Estimates, from a fitted model

For each compound: ML-estimated formation enthalpy [eV/atom]; ML-estimated Debye temperature [K]; ML-estimated room-temperature thermal conductivity [W/(m K)]; ML-estimated volume per atom [Å³ per atom]; ML-estimated bulk modulus [GPa]
Cu8GeTe6, -0.14 211 1.12 21.8 57
CaPt3, -0.68 257 34.4 16.85 166
Rb2NaVCl6, -2.00 207 1.00 26.3 21.6
MgAu2O4, -1.01 343 6.4 11.70 141
Ti7Sb4, -0.63 268 4.27 18.81 106
Eu2Se, -1.62 179 1.84 33.1 34.2
Fe2Si3Ge2O13, -2.39 572 5.6 11.97 103
Cs2ReBr6, -1.27 114 0.56 34.3 12.8
Ho0.96Tm0.04FeO3, -2.88 483 4.36 11.26 186
Rb8LuCd2Br15, -1.87 130 0.471 36.6 14.6
NaCu2GaV2H2O10, -1.80 445 2.06 10.97 82
Ca5As3, -1.24 313 2.14 26.7 47.9
PrOF, -4.16 385 4.90 15.18 122
RbMg2, 0.01 190 16.2 37.2 13.9
Fe2Cu, 0.09 381 57 12.05 136
Ti0.99La0.01O2, -3.27 726 6.1 10.78 200
Au2S3, 0.00 165 3.08 21.8 30.5
Ca0.8Y0.2F2.28, -4.28 471 2.99 13.01 85
Cs2Ru, 0.24 77.5 4.79 50.4 8.7
Ba2Fe3Si3Cl3O11, -2.57 360 3.14 15.50 60
Cs5ScS4, -1.59 143 0.68 37.5 18.7
MnH4NO4, -0.87 326 1.54 9.44 25.2
NdGe2Br7, -1.24 145 0.486 31.4 19.2
KBiCl4, -1.45 153 0.55 29.6 17.3